Surrogate-model predictions

Calculations on cadmium germanium arsenide (110) on top of lithium orthoniobate (110) with estimated r2SCAN+rVV10 yield a work of separation of 0.61 J/m².
With estimated r2SCAN+rVV10, we obtain for titanium (10-11) on top of lead selenide (110) (remark: this method failed a lab check: work of separation) a work of separation of 2.35 J/m².
Calculations on SrMg<sub>2</sub>Sb<sub>2</sub> (0001) on top of RbErS<sub>2</sub> (0001) with estimated r2SCAN+rVV10 yield a work of separation of 0.22 J/m².
Calculations on titanium (0001) on top of cadmium germanium arsenide (100) with estimated r2SCAN+rVV10 (remark: this method failed a lab check: work of separation) yield a work of separation of 3.22 J/m².
Calculations on cadmium (10-11) on top of TbHg (100) with estimated r2SCAN+rVV10 yield a work of separation of 2.21 J/m².
Calculations on TmTl (111) on top of Cu<sub>3</sub>Au (111) with estimated r2SCAN+rVV10 yield a work of separation of 2.43 J/m².
Calculations on gold (100) on top of dicobalt boride (211) with estimated r2SCAN+rVV10 yield a work of separation of 3.25 J/m².
With estimated r2SCAN+rVV10, we obtain for P63/mmc K3Sb(0001) on Fm-3m HfO2(111) a work of separation of 0.51 J/m².
With estimated r2SCAN+rVV10, we obtain for Fd-3m Ge(111) on Fm-3m K2Se(111) a work of separation of 0.44 J/m².
With estimated r2SCAN+rVV10, we obtain for zirconium pentatelluride (010) on top of aluminum diboride (0001) a work of separation of 0.63 J/m².
Calculations on lead sulfide (100) on top of strontium fluoride (110) with estimated r2SCAN+rVV10 yield a work of separation of 0.39 J/m².
Calculations on I4/m Zr5Te4(100) on Fd-3m NdPt2(110) with estimated r2SCAN+rVV10 yield a work of separation of 1.68 J/m².
With estimated r2SCAN+rVV10, we obtain for Fm-3m Ag(100) on Pm-3m NdCd(111) a work of separation of 2.03 J/m².
Calculations on hexagonal cobalt (0001) on top of silver copper sulfide (110) with estimated r2SCAN+rVV10 (remark: this method failed a lab check: work of separation) yield a work of separation of 1.95 J/m².
Calculations on cubic carbon (110) on top of rhombohedral alumina (01-12) with estimated r2SCAN+rVV10 yield a work of separation of 1.15 J/m².
Calculations on Pt<sub>3</sub>Ge (112) on top of copper (111) with estimated r2SCAN+rVV10 yield a work of separation of 3.21 J/m².
With estimated r2SCAN+rVV10, we obtain for sodium sulfide (110) on top of boron arsenide (110) a work of separation of 0.78 J/m².
With estimated r2SCAN+rVV10, we obtain for Ca<sub>3</sub>Ti<sub>2</sub>O<sub>7</sub> (100) on top of neodymium aluminate (01-12) a work of separation of 1.52 J/m².
Calculations on hexagonal cobalt (0001) on top of Ir<sub>3</sub>Si (001) with estimated r2SCAN+rVV10 yield a work of separation of 4.73 J/m².
Calculations on diniobium carbide (011) on top of dititanium nitride (210) with estimated r2SCAN+rVV10 yield a work of separation of 3.73 J/m².
Calculations on Fm-3m ErSb(100) on I41/amd YVO4(110) with estimated r2SCAN+rVV10 (remark: this method failed a lab check: work of separation) yield a work of separation of 0.82 J/m².
With estimated r2SCAN+rVV10, we obtain for zinc oxide (11-20) on top of MgMoN<sub>2</sub> (0001) a work of separation of 2.26 J/m².
With estimated r2SCAN+rVV10, we obtain for the tantalum hemicarbide (01−12)–beryllium (0001) interface (remark: this method has passed no lab check, and failed one on pairs that react) a work of separation of 3.46 J/m².
With estimated r2SCAN+rVV10, we obtain for strontium (10-10) on top of trimolybdenum silicide (100) a work of separation of 2.19 J/m².